1. trigonal RbAg3Cu(CN)6 (P312, trigonal): ML-r2SCAN shifted to the HSE06 gap real refractive index (589 nm) 1.82
2. trigonal GeSiH3 (P-3, trigonal): ML-r2SCAN+rVV10 shifted to the HSE06 gap real refractive index (589 nm) 2.47
3. monoclinic KBeBr3 (C2/m, monoclinic): ML-r2SCAN+rVV10 shifted to the HSE06 gap real refractive index (589 nm) 1.77
4. CaLa2O4 (Pnma): ML-r2SCAN shifted to the HSE06 gap real refractive index (589 nm) 2.03
5. trigonal Sr6Zn3As2PN3 (P-3, trigonal): ML-r2SCAN+rVV10 shifted to the HSE06 gap real refractive index (589 nm) 3.18
6. trigonal K2Pb2Ti2O7 (P-3m1, trigonal): ML-r2SCAN shifted to the HSE06 gap real refractive index (589 nm) 2.02
7. rhombohedral CaFe(SeO4)2 (R-3, rhombohedral): ML-r2SCAN+U shifted to the HSE06 gap real refractive index (589 nm) 1.89
8. tetragonal Sr2CuCrO3Se (P4/nmm, tetragonal): ML-r2SCAN shifted to the HSE06 gap real refractive index (589 nm) 2.39